# Predictions of a model fitted to DFT for materials that may not exist (not calculations)

When an As self-interstitial (As_i) in Cu2TaBaAs3 (C2, monoclinic) (in the growth that favours it most) is calculated with ML-r²SCAN+rVV10 with HSE06 band edges (remark: further charges may be stable), the formation energy with the Fermi level at midgap is 1.6 eV.
When a neutral O vacancy in ZnTh4(VO4)6 (P1) (O-rich) is calculated with ML-r2SCAN, the E_f is 4.4 eV.
We ran ML-r2SCAN on La3Ir on amorphous HfO2 (remark: a learned potential made the glass) and found that its unrelaxed interfacial separation energy per unit area is 2.9 J/m^2.
We ran ML-r2SCAN on Ni4B3 on GaN(0001) and found that its interfacial energy σ is 1.8 J/m^2.